a-(TiO₂)₀.₇₂₆(Y₂O₃)₀.₂₇₄; ML-DFT-r2SCAN (remark: a learned potential made the glass); ε_s 24
a-(ZnO)₀.₆₈₈(SiO₂)₀.₂₇₁(Ga₂O₃)₀.₀₄₂; ML-DFT-r2SCAN (remark: a learned potential made the glass); ε_s 10
amorphous C34Si48H18 at 2.031 g/cm³; ML-DFT-r2SCAN (remark: a learned potential made the glass); ε_s 9
amorphous Ge65Ti21P14 oxide; ML-DFT-r2SCAN (remark: a learned potential made the glass); ε_s 7.2
a-(TiO₂)₀.₅₂₃(Ta₂O₅)₀.₁₆₃(GeO₂)₀.₃₁₄; ML-DFT-r2SCAN (remark: a learned potential made the glass); ε_s 17
amorphous Zr54Si31La15 oxide; ML-DFT-r2SCAN (remark: a learned potential made the glass); ε_s 16
amorphous Fe80Ti14Te3Nb3 oxide; ML-DFT-r2SCAN (remark: a learned potential made the glass); ε_s 18
amorphous Ta67Pb24Fe4Ge5 oxide; ML-DFT-r2SCAN (remark: a learned potential made the glass); ε_s 19
a-(Nb₂O₅)₀.₃₅₁(ZrO₂)₀.₆₄₉; ML-DFT-r2SCAN (remark: a learned potential made the glass); ε_s 23
amorphous As5Se85S10; ML-DFT-r2SCAN (remark: a learned potential made the glass); ε_s 8
amorphous P53Ga16Se31; ML-DFT-r2SCAN (remark: a learned potential made the glass); ε_s 12
a-(HfO₂)₀.₇₃₈(SiO₂)₀.₁₉₃(Y₂O₃)₀.₀₇; ML-DFT-r2SCAN (remark: a learned potential made the glass); ε_s 16
amorphous Ir54Ti26Ga20 oxide; ML-DFT-r2SCAN (remark: a learned potential made the glass); ε_s 16
a-(HfO₂)₀.₇₅(TeO₂)₀.₂₅; ML-DFT-r2SCAN (remark: a learned potential made the glass); ε_s 18
a-(SiO₂)₀.₆₂(SrO)₀.₃₃(ZnO)₀.₀₅; ML-DFT-r2SCAN (remark: a learned potential made the glass); ε_s 8
a-Mg₁₀Sb₂₇Te₃₄S₂₉ (at.%); ML-DFT-r2SCAN (remark: a learned potential made the glass); ε_s 31
a-Ge₂₇Te₆₀S₁₃ (at.%); ML-DFT-r2SCAN (remark: a learned potential made the glass); ε_s 22
a-Si₀.₆₈Ti₀.₁₆La₀.₁₆O₁.₃₂₆N₀.₃₉₆; ML-DFT-r2SCAN (remark: a learned potential made the glass); ε_s 10
amorphous Pt50Ti41Si9 oxide; ML-DFT-r2SCAN (remark: a learned potential made the glass); ε_s 18
amorphous P40Nb38Ti18Y4 oxide; ML-DFT-r2SCAN (remark: a learned potential made the glass); ε_s 14
a-(Al₂O₃)₀.₃₄₄(Ta₂O₅)₀.₂₁₉(HfO₂)₀.₄₃₈; ML-DFT-r2SCAN (remark: a learned potential made the glass); ε_s 14
a-Si₀.₅₁Al₀.₄₉O₀.₄₄₉N₀.₈₇₁; ML-DFT-r2SCAN (remark: a learned potential made the glass); ε_s 9
a-Si₀.₅₁Zn₀.₄₉O₀.₅₇₅N₀.₆₂₃; ML-DFT-r2SCAN (remark: a learned potential made the glass); ε_s 10
amorphous Si61Hf39 oxide; ML-DFT-r2SCAN (remark: a learned potential made the glass); ε_s 7.5